Predictions of a model fitted to DFT for possibly hypothetical materials (not simulated directly)

With ML-r2SCAN meta-GGA, we obtain for La3ZnRu3Sn2 (P-62m) a G-modulus of 30.3 GPa.

Calculations on Ba6Ga4Fe3O17 (I4/mmm) with ML-r2SCAN meta-GGA yield a G-modulus of 65 GPa.

Calculations on ordered Hf0.875Zr0.125N (Fm-3m) with ML-r2SCAN meta-GGA yield a G-modulus of 170 GPa.

Calculations on CdSn3 (Cmce) with ML-r2SCAN meta-GGA yield a G-modulus of 14.9 GPa.

Calculations on Sc2B (Fm-3m) with ML-r2SCAN meta-GGA yield a G-modulus of 54 GPa.

With ML-r2SCAN meta-GGA, we obtain for CaPd5C3 (P21/c) a G-modulus of 43.0 GPa.

With ML-r2SCAN meta-GGA, we obtain for RuYNb2As2 (I4mm) a G-modulus of 59 GPa.

With ML-r²SCAN+rVV10, we obtain for Rb2As2Se3S3 (P3121) a G-modulus of 7.1 GPa.

With ML-r²SCAN+rVV10, we obtain for Rb4Si7Ge3O10 (P3m1) a G-modulus of 36.0 GPa.

With ML-r2SCAN meta-GGA, we obtain for V2NiPd6 (Fmmm) a G-modulus of 73 GPa.

With ML-r²SCAN+rVV10, we obtain for LaCu9SnSb8 (C2/m) a G-modulus of 32.7 GPa.

With ML-r²SCAN+U, we obtain for Sr5TlV4AtO19 (C2/c) a G-modulus of 30.1 GPa.

With ML-r2SCAN meta-GGA, we obtain for vlasovite (Na2ZrSi4O11) (C2/c) a G-modulus of 51 GPa.

With ML-r²SCAN+rVV10, we obtain for CsTl4Bi2 (Cmmm) a G-modulus of 7.1 GPa.

With ML-r²SCAN+U, we obtain for SrMoWO7 (P-1) a G-modulus of 23.7 GPa.

Calculations on Hf4As3 (I-43d) with ML-DFT (PBEsol) yield a G-modulus of 62 GPa.

Calculations on Cs2Zn2RhSb3O12 (P-4) with ML-DFT (PBEsol) yield a G-modulus of 30.8 GPa.

Calculations on Ba2Ca4Sb3 (R3m) with ML-r²SCAN+rVV10 yield a G-modulus of 14.9 GPa.

With ML-r²SCAN+rVV10, we obtain for LiBaFeO3 (P-1) a G-modulus of 35.6 GPa.

With ML-r2SCAN meta-GGA, we obtain for Hf3TiSi2P2 (P3m1) a G-modulus of 86 GPa.

With ML-r²SCAN+rVV10, we obtain for NaKAs (P4/mbm) a G-modulus of 13.9 GPa.

Calculations on Si4Pd2C3 (P-3m1) with ML-DFT-LDA yield a G-modulus of 93 GPa.

With ML-r2SCAN meta-GGA, we obtain for Sr3Ca3CuPd2Rh3 (I4/mmm) a G-modulus of 22.5 GPa.

With ML-r2SCAN meta-GGA, we obtain for InGa7Ta16O48 (Fmmm) a G-modulus of 111 GPa.